- La2WO5(O2) (Pnma, No. 62): ML-HSE06 estimated minimum direct energy gap 3.6 eV
- GaPSe3 (C2/m, No. 12): ML-HSE06 estimated minimum direct energy gap 1.4 eV
- Pb4BiFeTi4O15 (Cmm2, No. 35): ML-HSE06 estimated minimum direct energy gap 3.1 eV
- Y4Se3S3 (C2, No. 5): ML-GW (G0W0@r²SCAN) estimated minimum direct energy gap 3.2 eV
- MgSb2Se4 (C2/m): ML-r²SCAN+rVV10 estimated minimum direct energy gap 1.3 eV
- C18H17ClP2O2 (P-1): ML-r²SCAN+rVV10 estimated minimum direct energy gap 3.8 eV
- Ba2ThO4 (Pbam, No. 55): ML-HSE06 estimated minimum direct energy gap 4.5 eV
- KLiW2O4F6 (Imma, No. 74): ML-HSE06 estimated minimum direct energy gap 5.6 eV
- K5Rb4PuCr2F22 (P-1, No. 2): ML-r²SCAN+U estimated minimum direct energy gap 0.9 eV
- Rb3Np2YS6 (C2/m, No. 12): ML-HSE06 estimated minimum direct energy gap 1.6 eV
- RuTe7Se32 (P1): ML-HSE06 estimated minimum direct energy gap 1.1 eV
- Cs2RbAl3F12 (R-3m, No. 166): ML-HSE06 estimated minimum direct energy gap 9.3 eV
- PbGd8O13 (R-3m, No. 166): ML-HSE06 estimated minimum direct energy gap 3.9 eV
- BaCaU2O8 (P21/m, No. 11): ML-HSE06 estimated minimum direct energy gap 3.7 eV
- Ba2LaAlO5 (I4, No. 79): ML-HSE06 estimated minimum direct energy gap 5.1 eV
- RbGdSe2 (R-3m, No. 166): ML-HSE06 estimated minimum direct energy gap 3.1 eV
- Zn3Mo4O2F19 (C2/c, No. 15): ML-r²SCAN+U estimated minimum direct energy gap 1.3 eV
- Ba2SrP6F36 (Cmc21, No. 36): ML-r²SCAN+rVV10 estimated minimum direct energy gap 7.7 eV
- Sr2Mg7F18 (P-1, No. 2): ML-HSE06 estimated minimum direct energy gap 9.2 eV
- SnTiO4 (P21212, No. 18): ML-r2SCAN estimated minimum direct energy gap 2.9 eV
- LiSeH (Ama2, No. 40): ML-HSEsol estimated minimum direct energy gap 3.9 eV
- Rb3Ag2RhI2Br6 (Cm, No. 8): ML-HSE06 estimated minimum direct energy gap 1.6 eV
- Ba2Mg(PO4)2 (P21/c, No. 14): ML-r2SCAN estimated minimum direct energy gap 5.7 eV
- Np2S3 (Pnma): ML-HSE06 estimated minimum direct energy gap 0.9 eV
- Ba2Ni3O8 (C2/m, No. 12): ML-HSE06 estimated minimum direct energy gap 2.4 eV
- Li4Ca3AlPN6 (Cm, No. 8): ML-r2SCAN estimated minimum direct energy gap 3.0 eV
- Li2V4O10(GeO3) (P1, No. 1): ML-HSEsol estimated minimum direct energy gap 3.6 eV
- K2Pt(CN)4Br2 (P21/c, No. 14): ML-HSE06 estimated minimum direct energy gap 3.3 eV
- ScSF (Cc, No. 9): ML-r²SCAN+rVV10 estimated minimum direct energy gap 2.5 eV
- Na3AlS3 (P21/m): ML-HSE06 estimated minimum direct energy gap 4.2 eV
- Cs4Na6In10Se15S3O2 (P-1, No. 2): ML-HSE06 estimated minimum direct energy gap 2.5 eV
- AgIn3Cl6 (P21/c, No. 14): ML-r²SCAN+rVV10 estimated minimum direct energy gap 2.5 eV